Task: estimate the ML-r²SCAN result for the (121) surface of MgCo2Ga5 in Immm.
Answer: r2SCAN-calculated oxygen adsorption energy ΔE_O -0.69 eV

Q: What does ML-r2SCAN+rVV10 give for Y5SnSe4 in I4/m?
A: The modulus of rigidity (G) is 44.3 GPa.

Task: estimate the ML-r²SCAN result for a (11-20)-oriented surface of Ga10Ge7O3S14 in R3m (from the bulk band edges).
Answer: ionization potential 5.52 eV

Q: What does ML-r2SCAN+rVV10 give for S3Sb4 in Pnnm?
A: The direction-averaged phonon thermal conductivity of the isotopically pure crystal at 300 K from the Boltzmann transport equation with r2SCAN is 1.13 W/(m·K).